Estimates, from a fitted model

For each compound: ML-estimated energy gap [eV]; ML-estimated formation enthalpy [eV atom⁻¹]; ML-estimated thermal conductivity [W/(cm K)]; ML-estimated static dielectric constant
Cu2Ge4AsH12Cl5 3.3, -0.32, 0.012, 6.3
Ca2GdInS5 2.7, -1.92, 0.013, 16.3
CuPtS2F 1.0, -0.69, 0.033, 11.7
K2Er2Sb2Se9 1.4, -1.11, 0.0080, 17.0
I41/a RbYMo2O8 4.0, -2.53, 0.026, 9.5
Rb3Nd(VO4)2 3.7, -2.71, 0.016, 11.6
AgAl3As2Se2 2.1, -0.67, 0.022, 9.1
C2/m Ba0.8Ca0.2P2O6 7.7, -2.85, 0.019, 7.5
Mo2H8N2O7 3.9, -1.12, 0.020, 5.8
Cs2InO3 3.2, -1.64, 0.013, 10.3
Zn0.99Ni0.01O 3.3, -1.81, 0.31, 8.2
CsNWO6 3.6, -1.37, 0.012, 10.6
Gd2Te0.4S2.6 2.2, -2.26, 0.013, 18.4
Bi2Te2.38S0.62 0.25, -0.20, 0.010, 115
LiAlCdTe3 2.4, -0.72, 0.015, 9.1
LiGeSb 0.53, -0.27, 0.030, 25.3